# Approximate values from a learned model for possibly hypothetical materials (not calculations)

Task: estimate the ML-r2SCAN with HSE06 band edges result for interstitial O in O7Sc4Tl2 [C2/m] (in the growth that favours it most) (remark: further charges may be stable).
Answer: midgap formation energy 0.76 eV

Q: What does an ML model of the study of a defect (r2SCAN, against HSE06's band edges) give for an interstitial S atom in CaO3Si [C2/c] (remark: further charges may be stable)?
A: The defect formation energy at mid-gap under the most favorable growth conditions is 3.18 eV.

Task: estimate the ML-r2SCAN with HSE06 band edges result for a Mg vacancy defect in Mg2NbO6Y [Fm-3m] (in the growth that favours it most) (remark: further charges may be stable).
Answer: midgap formation energy 0.79 eV

Task: estimate the ML model of the study of a defect (r2SCAN, against HSE06's band edges) result for an interstitial H atom in GaMgNO [Pca21] (remark: further charges may be stable).
Answer: defect formation energy at mid-gap under the most favorable growth conditions 1.05 eV

Q: What does ML-r2SCAN+rVV10 with HSE06 band edges give for a Mg dopant on a Na site in NaSe2Sm [R-3m] (in the growth that favours it most) (remark: further charges may be stable)?
A: The midgap formation energy is -0.56 eV.

Q: What does ML-r2SCAN with HSE06 band edges give for N on C's site in CaPb(CO3)2 [P-1] (in the growth that favours it most) (remark: further charges may be stable)?
A: The midgap formation energy is 2.30 eV.

Task: estimate the ML-r2SCAN+rVV10 with HSE06 band edges result for a Ga vacancy defect in Ga2Te4Zn [I-4] (in the growth that favours it most) (remark: further charges may be stable).
Answer: midgap formation energy 1.41 eV

Q: What does ML-r2SCAN with HSE06 band edges give for an O vacancy defect in O3SrZr [P-1] (in the growth that favours it most) (remark: further charges may be stable)?
A: The midgap formation energy is -1.03 eV.

Q: What does an ML model of the study of a defect (r2SCAN, against HSE06's band edges) give for a Pd dopant on an Al site in AlPSeZn [R3m] (remark: further charges may be stable)?
A: The defect formation energy at mid-gap under the most favorable growth conditions is 2.74 eV.

Task: estimate the ML-r2SCAN with HSE06 band edges result for O vacancy in Ca4OTe3 [Pmn21] (in the growth that favours it most) (remark: further charges may be stable).
Answer: midgap formation energy 0.09 eV

Task: estimate the ML-r2SCAN with HSE06 band edges result for an Al dopant on a Mg site in GeMg2 [Fm-3m] (in the growth that favours it most) (remark: further charges may be stable).
Answer: midgap formation energy 0.18 eV

Task: estimate the ML-r2SCAN+rVV10 with HSE06 band edges result for interstitial In in In7AlAs8 [F-43m] (in the growth that favours it most) (remark: further charges may be stable).
Answer: midgap formation energy 1.88 eV

Q: What does ML-r2SCAN with HSE06 band edges give for a Si-on-Zn antisite in Ge8P32Si7SnZn16 [I-4] (in the growth that favours it most) (remark: further charges may be stable)?
A: The midgap formation energy is 1.00 eV.

Q: What does ML-r2SCAN+rVV10 with HSE06 band edges give for Ba on K's site in KDyS2 [R-3m] (in the growth that favours it most) (remark: further charges may be stable)?
A: The midgap formation energy is -0.99 eV.

Q: What does ML-r2SCAN with HSE06 band edges give for interstitial Ca in CaN2SnZn [R-3m] (in the growth that favours it most) (remark: further charges may be stable)?
A: The midgap formation energy is 4.47 eV.

Q: What does an ML model of the study of a defect (r2SCAN, against HSE06's band edges) give for O vacancy in CsBC2O6 [I-42d] (remark: further charges may be stable)?
A: The defect formation energy at mid-gap under the most favorable growth conditions is 2.20 eV.